crystal & space group & system & functional & γ$_{surf}$ [J/m^2] \\
\hline
Lu6Mn6In2O3 & C2/m & (110) surface & ML-r2SCAN & 1.4 \\